Estimated by a model fitted to DFT

4H-carborundum, oxygen–copper defect pair (O(C)–Cu(i)) / ML-hybrid DFT (HSE06) (remark: shallow levels aren't counted) / ε(3+/+) − Ev: 0.9 eV
ferroelectric orthorhombic hafnium dioxide, niobium–rhenium defect pair (Nb(Hf)–Re(Hf)) / surrogate hybrid DFT (HSE06) (remark: shallow levels aren't counted) / ε(-/2-) − Ev: 4.72 eV
molybdenite (molybdenum(IV) sulfide) (P63/mmc, No. 194), aluminum–oxygen defect pair (Al(Mo)–O(S)) / surrogate hybrid DFT (HSE06) (remark: shallow levels aren't counted) / ε(-/2-) − Ev: 0.6 eV
sinoite (disilicon dinitride oxide), fluorine–titanium defect pair (F(O)–Ti(Si)) / ML-estimated hybrid DFT (HSE06) (remark: shallow levels aren't counted) / ε(+/0) − Ev: 3.18 eV
antiferrodistortive SrTiO3, defect pair of potassium incorporated on the titanium sublattice and indium incorporated on the titanium sublattice / ML-hybrid DFT (HSE06) (remark: shallow levels aren't counted) / ε(2-/4-) − Ev: 1.57 eV
alpha-aluminium oxide (R-3c, No. 167), hafnium–indium defect pair (Hf(Al)–In(Al)) / estimated hybrid DFT (HSE06) (remark: shallow levels aren't counted) / ε(+/-) − Ev: 6.41 eV
rhombohedral lanthanum aluminum oxide (R-3c, No. 167), arsenic–chlorine defect pair (As(O)–Cl(O)) / ML-estimated hybrid DFT (HSE06) (remark: shallow levels aren't counted) / ε(8+/6+) − Ev: 0.33 eV
CaF2 (calcium difluoride) (Fm-3m, No. 225), carbon–beryllium defect pair (C(Ca)–Be(i)) / ML-estimated hybrid DFT (HSE06) (remark: shallow levels aren't counted) / ε(3-/4-) − Ev: 8.66 eV
ceria (cerium(IV) oxide) (Fm-3m, No. 225), chlorine–phosphorus defect pair (Cl(O)–P(Ce)) / ML-predicted hybrid DFT (HSE06) (remark: shallow levels aren't counted) / ε(4+/2+) − Ev: 0.55 eV
Si (elemental silicon), chlorine–cobalt defect pair (Cl(i)–Co(i)) / estimated hybrid DFT (HSE06) (remark: shallow levels aren't counted) / ε(+/0) − Ev: 0.67 eV
HfSiO4 (hafnium(IV) silicate) (I41/amd, No. 141), arsenic–fluorine defect pair (As(Hf)–F(i)) / ML-estimated hybrid DFT (HSE06) (remark: shallow levels aren't counted) / ε(2+/+) − Ev: 0.34 eV
zinc-blende ZnS, rhenium–sulfur defect pair (Re(Zn)–S(i)) / ML-predicted hybrid DFT (HSE06) (remark: shallow levels aren't counted) / ε(2+/+) − Ev: 0.62 eV